ML-r2SCAN meta-GGA predicts that TiRhCuSn (space group F-43m) has an unscreened plasma energy of the conduction electrons of 1.8 eV.